Machine-learning estimates, not calculations

estimated HSE06 predicts that a cadmium–aluminum defect pair (Cd_Zr–Al_Hf) in ordered Hf0.5Zr0.5O2 (Pc, no. 7) (ordered alloy structure) has an association energy for neutral defects (isolated defects minus complex) of 1.08 eV.
ML-predicted HSE06 gives a chlorine–calcium defect pair (Cl_O–Ca_Ti) in rutile TiO2 an association energy for Ca_Ti^-2 + Cl_O^+1 ⇌ (Ca_Ti–Cl_O)^-1 (isolated defects minus complex) of 0.22 eV.
ML-HSE06 predicts that an aluminum divacancy (V_Al–V_Al) in corundum (Al2O3) has an association energy for neutral defects (isolated defects minus complex) of 1.46 eV.
surrogate HSE06 predicts that a tellurium–nitrogen defect pair (Te_O–N_O) in monoclinic HfO2 has an association energy for N_O^+3 + Te_O^+2 ⇌ (N_O–Te_O)^+5 (isolated defects minus complex) of 1.75 eV.